None of the values below was calculated or measured; each is a machine-learned estimate of what the named method would yield. Some random noise has been added.

For reference, the ML-HSE06 capture energy (drop in energy on adding one neutral interstitial to the neutral cluster) for one Cl atom in an interstitial position added to a dopant-vacancy complex of composition B3V in germanium is 4.41 eV.
The binding energy (separated minus paired, all defects neutral) that ML-HSE06 assigns to the W interstitial adjacent to one Au atom in an interstitial position in crystalline InGaZnO4, with Ga and Zn ordered in rows is 1.29 eV.
Result for an empty B lattice site and an extra vanadium atom between lattice sites in adjacent positions in the bulk hexagonal BN lattice, ML-HSE06 level, pair dissociation energy (energy needed to split the neutral pair into isolated neutral defects): 9.0 eV.
In ML-r2SCAN, the dopant segregation energy associated with the Pd_i defect sitting between the YB12 film and the Si(110) surface (remark: an idealized interface) is about -1.2 eV.
When substitutional Cu on the In site with a single P vacancy as its nearest neighbour in zinc-blende InP is treated with ML-HSE06, the neutral binding energy (referenced to the two isolated neutral defects, positive if pairing is favoured) is about 1.8 eV.
The ML-HSE06 value of the attachment energy (one extra neutral interstitial joining a neutral cluster, positive if bound) for germanium containing the Na_i defect attached to the vacancy-dopant cluster AsV is 1.19 eV.
What does ML-HSE06 give for the defect-pair binding energy (all species neutral, positive for attraction) of a defect pair in silicon with Mn substituting for Si next to a single Ge atom replacing Si? 0.1 eV.
Going by ML-HSE06, the total binding energy for a dopant-vacancy complex of composition AlIn3V in germanium (remark: all defects neutral) should be about 3.9 eV.
